Within ML-r2SCAN+D3, a-AsS (atomic ratio As:S = 31:69) (remark: a learned potential made the glass) is found to have a predicted gap without tail states of 2.14 eV.